B5CN4 [Pbcm], (100) surface by ML-DFT-PBEsol -> electron work function 5.30 eV
Mo(110)/V-terminated VB2(0001) by ML-r²SCAN+rVV10 (remark: this method failed a lab check) -> work of separation 5.78 J m⁻²
La3Te4(100) surface [I-43m] by ML-DFT (r2SCAN) -> CO adsorption energy using the regularized-restored SCAN (r²SCAN) functional -1.78 eV
(SiO2)0.831(Ta2O5)0.071(HfO2)0.077(Li2O)0.022 glass by ML-DFT (r2SCAN) (remark: a learned potential made the glass) -> static dielectric constant 5.50
film of GeSe(100) on RbCaF3(110) by ML-r²SCAN+rVV10 with HSE06 band edges -> hole barrier from GeSe into RbCaF3 4.97 eV
crystalline HfRuN2 on top of a-Al2O3 by ML-DFT (r2SCAN) (remark: a learned potential made the glass) -> ideal work of separation with unrelaxed surfaces 1.71 J m⁻²
La3V3Fe3Cu10P8 [P4/mmm] by ML-DFT (r2SCAN) -> predicted band gap Eg 0.00 eV
Rb3Al2Cu8O10 [C2/c] by ML-DFT (r2SCAN) (remark: without LO-TO splitting) -> highest optical phonon frequency at Γ 821 1/cm
Al4SnCN4 [R3m] by ML-HSEsol -> predicted band gap Eg 3.02 eV
SrMgSbF(102) surface [P4/nmm], from the bulk band edges by ML-DFT (r2SCAN) -> E_vac − E_VBM 3.97 eV
LiRhSn4(211) surface [I4/mcm] by ML-DFT (r2SCAN) -> CO adsorption energy using the regularized-restored SCAN (r²SCAN) functional -1.19 eV
hexagonal NbN(10-11)/TmOI(001) junction by ML-r²SCAN+rVV10 (remark: this method failed a lab check) -> work of separation 0.69 J m⁻²
Ba3CaBi6Ru2 [R3] by ML-DFT (r2SCAN) -> formation energy -0.55 eV atom⁻¹
SnMoO4 [Ama2] by ML-r²SCANh -> static dielectric constant κ 35.9
amorphous Ag53Ge47 oxide by ML-r²SCAN with HSE06's shift (remark: a learned potential made the glass; this method failed a lab check) -> predicted E_Tauc 2.49 eV
Y3Mg3C [Cmmm] by ML-DFT (r2SCAN) -> predicted band gap Eg 0.00 eV
(Ta2O5)0.46(ZnO)0.54 glass by ML-r²SCAN+rVV10 (remark: a learned potential made the glass) -> elastic modulus 93 GPa
PdRh [R-3m], (0001) surface by ML-RPBE -> ΔE_CO* (RPBE) -1.28 eV
Li4CaCr3O12 [I-42d] by ML-r²SCAN and HSE06 -> static dielectric constant κ 8.2
Zn0.4375Cd0.5625Se/AlAs0.875Sb0.125 on InP(001) by ML-HSE06 with spin–orbit coupling (remark: this method failed a lab check) -> hole barrier from Zn0.4375Cd0.5625Se into AlAs0.875Sb0.125 -0.71 eV
Pnma MgB4(100) on Fd-3m Ge(111), fit 2 by ML-r²SCAN+rVV10 with HSE06 band edges -> hole barrier from MgB4 into Ge 0.53 eV
Mg2HgCdS4 [I-42m], (001) surface by ML-DFT (r2SCAN) -> E_surf 0.58 J m⁻²
Sn2RuCu [P4/mmm] by ML-DFT (r2SCAN) -> plasma frequency 5.17 eV
CaPd2Si2(001) surface [I4/mmm] by ML-DFT (r2SCAN) -> E_surf 1.36 J m⁻²